According to ML-r²SCAN+U, O4SrTi3 in C2/m has a rigidity modulus of 88 GPa.